Estimates from a network trained on simulations for known or invented materials (not first-principles results).

According to ML-r²SCAN+rVV10, bilayer CuTe (remark: this method failed a lab check) has a work of separation of 0.344 J/m².
According to ML-r²SCAN, Mg$_5$PdZn$_4$ [P4/mmm, No. 123] has an energy of formation of -0.21 eV per atom.
At the ML-HSE level, the $\mathrm{V_{Te}}$ defect in Mg$_2$Cd$_3$TeS$_4$ [I-4m2, No. 119] (remark: further charges may be stable) shows a transition level above valence band (0/-1) of 1.36 eV.
According to ML-r²SCAN+rVV10, Rb2OsBr2Cl4 [C2/m] has a mean electron mass of 9.6 electron masses.
At the ML-r²SCAN+rVV10 level, amorphous In69Si16Zn15 oxide (remark: a learned potential made the glass) shows a formation energy of -1.98 eV/atom.
According to ML-RPBE, In$_3$Ir(CO$_3$)$_4$(1-21) surface [P-1, No. 2] has an adsorption energy of O by RPBE of 1.43 eV.
According to ML-r²SCAN and r²SCAN+rVV10, Li$_3$In$_3$Se$_2$S$_4$ [I-42d, No. 122] has an electronic permittivity of 4.91.
According to ML-r²SCAN+U on a learned potential's paths, O vacancy ($\mathrm{V_{O}}$) diffusion in Gd$_5$Lu$_3$O$_{12}$ [R-3, No. 148] (ion charge: -2, path: the easiest) has a migration barrier of 0.98 eV.
According to ML-r²SCAN+rVV10, amorphous Mo74Mg15B7Al4 oxide (remark: a learned potential made the glass) has a Young's modulus of 45.6 GPa.
According to ML-DD-RSH-CAM, the $\mathrm{V_{N}}$ defect in C$_4$H$_6$HgN$_8$ [I4$_1$/a, No. 88] (remark: further charges may be stable) has a transition level above valence band (0/-1) of 5.54 eV.
According to ML-r²SCAN, SrSc$_2$Rh$_9$(10-11) surface [R-3m, No. 166] has a surface energy of 1.77 J/m².
At the ML model of the study of adsorption in HSE06 (starting from r²SCAN's structures) level, Y$_3$Te$_2$(01-15) surface [R-3m, No. 166] shows an adsorption energy of S by HSE06 of -3.58 eV.